(110)-oriented tetragonal Hf5SiB2 surface (space group I4/mcm, #140) by ML-r2SCAN meta-GGA -> WF 3.6 eV
rhombohedral Cu2CdBe3Na6Si4Se16 (space group R3m, #160) by ML-HSE06 with spin-orbit coupling where it matters, averaged at 300 K, over all directions -> direction-averaged hole mass from HSE06 1.6 mₑ